Task: estimate the ML-r2SCAN+rVV10 result for amorphous In79Ba15Sb6 oxide (remark: a learned potential made the glass).
Answer: per-atom formation energy -1.92 eV atom⁻¹

Task: estimate the ML model of a learned potential result for amorphous Se-S-Ge-Ga (31 at.% S, 10 at.% Ge and 9 at.% Ga, balance Se).
Answer: density ρ 3.54 g/cc

Task: estimate the ML-r2SCAN+rVV10 result for amorphous gallium titanium oxide (Ga0.53Ti0.47O1.735) (remark: a learned potential made the glass).
Answer: density ρ 4.52 g/cc

Task: estimate the ML-r2SCAN with HSE06's shift result for amorphous silicon boron potassium oxide (Si0.67B0.19K0.14O1.695) (remark: a learned potential made the glass; this method failed a lab check).
Answer: predicted E_Tauc 7.18 eV

Task: estimate the ML model of the study of a defect (r2SCAN+rVV10, against HSE06's band edges) result for interstitial H in BiSb3Te6 (R-3m) (remark: further charges may be stable).
Answer: formation energy of the defect with the Fermi level at mid-gap, under growth conditions that favour it 1.69 eV

Task: estimate the ML-r2SCAN+U result for Rb3MgV4N2F13 (P1) (remark: without LO-TO splitting).
Answer: highest-frequency Γ mode without LO–TO splitting 885 cm⁻¹

Q: What does ML-r2SCAN meta-GGA give for ordered Ba2Mg0.25Zn0.75Ga2 (Cmc2_1, no. 36)?
A: The predicted band-gap energy is 0.00 eV.

Q: What does ML-r2SCAN+rVV10 give for LaAuBi (P4/nmm)?
A: The K_0 is 70 GPa.